Surrogate-model predictions

formula	space group	system	method	migration barrier [eV]
4H-carborundum	P63mc	interstitial He diffusion, q=+2	estimated DFT-HSE06	2.26
zircon-type hafnium(IV) silicate	I41/amd	interstitial Re diffusion, q=+2	ML-predicted DFT-r2SCAN	1.28